- Tl2In4CuAgS7 (#160), pair of Ag_Cu and Cu_Ag antisite defects, charge: 0: ML-r²SCAN defect formation energy E_form of a closely spaced antisite pair -0.06 eV
- ZnNbF6 (#102): ML-r²SCAN K0 47.8 GPa
- sodium hexafluorohafnate (#148): ML-r²SCAN+rVV10 mh* 10.5 m₀
- hexagonal WS2(0001) grown on monoclinic HfO2(11-1): ML-r²SCAN+rVV10 with HSE06 band edges VBO (WS2 − HfO2) 2.40 eV
- Ti5O7 (C2/m), (201) surface: ML-r²SCAN surface energy γ 1.18 J m-2
- CeZr3O8 (#121): ML-r²SCAN electron band mass 26.3 m₀
- amorphous Ge7Si19Te10Se64 (at.%): ML-r²SCAN (remark: a learned potential made the glass) static relative permittivity 7.46
- CuSnS3 (P21/m): ML-r²SCAN+rVV10 (remark: without LO-TO splitting) highest Γ-point phonon frequency 366 cm⁻¹
- amorphous SiO2/HfO2 with an oxide layer of Ti: ML-r²SCAN (remark: a learned potential made the glass; this method failed a lab check; the HfO2 is largely crystalline) Vth change -0.090 V
- interface between V3Ir and AlN(0001): ML-r²SCAN interface energy 2.82 J m-2
- KCoO2 (R-3m), (10-11) surface, from the bulk band edges: ML-r²SCAN ionization potential 3.02 eV
- C6H9N15O4 (P-1): ML-r²SCAN+rVV10 estimated bandgap energy 2.31 eV
- BeHgSn2P4 (#82), (121)-oriented surface: ML-r²SCAN surface energy γ 0.76 J m-2
- amorphous Ag6Sb30Se64 (at.%): ML-r²SCAN+rVV10 (remark: a learned potential made the glass) mass density 5.33 g cm⁻³
- junction between Ga0.125In0.875As and Al0.0625Ga0.9375As0.1875Sb0.8125, pseudomorphic on InP(110): ML-HSE06+SOC (remark: this method failed a lab check) CBO (Al0.0625Ga0.9375As0.1875Sb0.8125 − In0.875Ga0.125As) 0.80 eV
- CaZn6Cu6Si3S16 (#2): ML-HSE06+SOC mh* 1.84 m₀
- Co2Si3O9 (#176), pair of Co_Si and Si_Co antisite defects, charge: 0: ML-r²SCAN defect formation energy E_form of a closely spaced antisite pair 2.12 eV
- amorphous Hf81Sc19 oxide: ML-r²SCAN+rVV10 (remark: a learned potential made the glass) formation energy relative to the pure elements -3.76 eV per atom
- YTh4N5 (R-3m): ML-r²SCAN, quasi-harmonic to first order direction-averaged linear expansion coefficient αL(300 K) computed with the r2SCAN functional 7.3 10⁻⁶/K
- ZnSnSbP (Cc), P vacancy: ML-r²SCAN+rVV10 with HSE06 band edges (remark: further charges may be stable) (1-/0) acceptor level above the valence band 0.34 eV
- CsBaNaTe2 (#164), Na diffusion via vacancies, ion charge: 2, path: the easiest: ML-r²SCAN+rVV10 on a learned potential's paths Em 0.88 eV
- Ca2CuPd3 (#166), (11-23)-oriented surface: ML-r²SCAN electron work function 3.36 eV
- junction between KTaO3 and BaHf0.25Zr0.75O3, pseudomorphic on LaYO3(001): an ML model of a dielectric-dependent hybrid+SOC (remark: this method failed a lab check) CBO (BaZr0.75Hf0.25O3 − KTaO3) 1.56 eV
- SiPd5Zn (#123): ML-GGA-PBEsol shear modulus 58 GPa
- Pt(001) on TiB(101) (FeB structure): ML-r²SCAN+rVV10 (remark: this method failed a lab check) interfacial cleavage energy 5.12 J m-2
- Cu6B12O25 (#1): ML-HSE estimated bandgap energy 1.50 eV
- MgZn8Re4Tc2 (#148): ML-r²SCAN plasma frequency ωp 2.82 eV
- ScCoSi2 (Cmcm), (023) surface: ML-r²SCAN electron work function 4.25 eV
- R-3m CuAlO2(01-12) on Fm-3m KCl(100), fit 3: ML-r²SCAN+rVV10 with HSE06 band edges VBO (CuAlO2 − KCl) 2.36 eV
- In0.1875Ga0.8125P/Zn0.875Cd0.125S0.3125Se0.6875 on GaAs(001): ML-HSE06+SOC (remark: this method failed a lab check) VBO (In0.1875Ga0.8125P − Zn0.875Cd0.125S0.3125Se0.6875) 0.62 eV
- CaGa2H2 (#164): ML-r²SCAN shear modulus 44.5 GPa
- ReB2(10−10)/Na(110) interface: ML-r²SCAN+rVV10 (remark: this method failed a lab check) interfacial cleavage energy 1.74 J m-2